Approximate values from a learned model for real and hypothetical materials.

Within ML-r2SCAN+rVV10, the (101̄0) surface plane of B12 H18 K2 O2 (P3̄m1) (from the bulk band edges) is found to have an electron affinity of 1.00 eV.
The (101̄0) surface plane of potassium scandium tungstate (P3̄m1) (from the bulk band edges) was studied in ML-DFT-HSE06, where its electron affinity equals 4.12 eV.
Within ML-DFT-r2SCAN, the (110) surface plane of Ba2 P4 V1 (I4̄2d) (from the bulk band edges) is found to have an electron affinity of 2.82 eV.
Within ML-DFT-HSE06, the (11-1) surface of SmCO (C2/m) (from the bulk band edges) (remark: 4f levels left out) is found to have an electron affinity of 2.11 eV.
Within ML-r2SCAN+rVV10, the (01-12) surface of C4H16Te4N2O2Ir (R3c) (from the bulk band edges) is found to have an electron affinity of 3.34 eV.
The (10-14) surface of CaSnO3 (R-3c) (from the bulk band edges) was studied in ML-DFT-r2SCAN, where its electron affinity equals 3.97 eV.
Within ML-DFT-r2SCAN, the (001) surface of MgSnP2 (I-42d) (from the bulk band edges) is found to have an electron affinity of 3.90 eV.
The (010) surface plane of O3 P1 Y1 (Pnma) (from the bulk band edges) was studied in ML-DFT-HSE06, where its electron affinity equals 1.20 eV.
The (111) surface of CaScSe2F (P4/nmm) (from the bulk band edges) was studied in ML-DFT-HSE06, where its electron affinity equals 4.75 eV.
The (010) surface of Cs2CeCl6 (P21/c) (from the bulk band edges) was studied in ML-r2SCAN+rVV10, where its electron affinity equals 5.59 eV.
The (100) surface plane of Ba1 O10 Sb4 Sr1 Zn2 (C2) (from the bulk band edges) was studied in ML-DFT-HSE06, where its electron affinity equals 2.43 eV.
The (001) surface plane of Ba1 Ge1 O8 P2 (C2/m) (from the bulk band edges) was studied in ML-DFT-r2SCAN, where its electron affinity equals -1.12 eV.
The (001) surface of MgCd2Se3 (Imm2) (from the bulk band edges) was studied in ML-r2SCAN+rVV10, where its electron affinity equals 4.36 eV.
The (13-4) surface of Ag3B11 (Cm) (from the bulk band edges) was studied in ML-DFT-HSE06, where its electron affinity equals 3.63 eV.
Within ML-DFT-r2SCAN, the (100) surface of MgAlO(TaO4) (P21/c) (from the bulk band edges) is found to have an electron affinity of 2.85 eV.
Within ML-r2SCAN+U, the (100) surface plane of sodium hexafluoroferrate (P2₁/c) (from the bulk band edges) is found to have an electron affinity of 3.19 eV.
Within ML-DFT-HSE06, the (001) surface plane of Co3 O5 Ti1 (P2₁) (from the bulk band edges) is found to have an electron affinity of 3.03 eV.
Within ML-DFT-HSE06, the (100) surface plane of ordered Ga₀.₅In₀.₅Sb (P4̄m2) (from the bulk band edges) is found to have an electron affinity of 4.40 eV.
Within ML-DFT-HSE06, the (001) surface plane of B6 O12 Sr2 Zn1 (P1̄) (from the bulk band edges) is found to have an electron affinity of 1.08 eV.
Within ML-DFT-r2SCAN, the (102) surface of Zn2OSe (I-42d) (from the bulk band edges) is found to have an electron affinity of 4.75 eV.
The (112̄0) surface plane of Na1 Sb1 Se2 (R3m) (from the bulk band edges) was studied in ML-DFT-r2SCAN, where its electron affinity equals 3.76 eV.
Within ML-DFT-r2SCAN, the (112̄0) surface plane of calcium titanate (R3̄) (from the bulk band edges) is found to have an electron affinity of 2.73 eV.
The (103) surface plane of beta-BaCu₂S₂ (from the bulk band edges) was studied in ML-DFT-r2SCAN, where its electron affinity equals 3.08 eV.
The (102) surface of Ru2Al3 (P-4c2) (from the bulk band edges) was studied in ML-DFT-r2SCAN, where its electron affinity equals 4.05 eV.
The (202̄1) surface plane of S1 Se2 Sr3 (P3̄m1) (from the bulk band edges) was studied in ML-r2SCAN+rVV10, where its electron affinity equals 2.14 eV.
Within ML-DFT-HSE06, the (11-2) surface of Cr2CdPtSe4S (P21/c) (from the bulk band edges) is found to have an electron affinity of 4.66 eV.
Within ML-DFT-r2SCAN, the (120) surface of Ca4ZrN4 (P-1) (from the bulk band edges) is found to have an electron affinity of 1.08 eV.
Within ML-DFT-HSE06, the (102) surface of Cu2InGaS4 (I-42m) (from the bulk band edges) is found to have an electron affinity of 4.34 eV.
The (11-1) surface of Sr2ScSbO6 (C2/m) (from the bulk band edges) was studied in ML-DFT-r2SCAN, where its electron affinity equals 1.30 eV.
Within ML-DFT-r2SCAN, the (001) surface plane of Ga6 Mg5 O14 (C2/m) (from the bulk band edges) is found to have an electron affinity of 3.48 eV.
The (001) surface plane of As6 Ca5 In2 (Pbam) (from the bulk band edges) was studied in ML-DFT-HSE06, where its electron affinity equals 2.55 eV.
Within ML-DFT-HSE06, the (010) surface of Ti2InO4 (Fdd2) (from the bulk band edges) is found to have an electron affinity of 2.88 eV.